Estimated by a model fitted to DFT

Pm-3m YMg(100) on I41/a CaWO4(001) | estimated r2SCAN+rVV10 (remark: this method failed a lab check: work of separation) | work of separation 3 J/m²
I4/mmm Y$_2$BiO$_2$ (101)/I4/mmm NbGa$_3$ (112) stack | estimated r2SCAN+rVV10 | work of separation 1.31 J/m²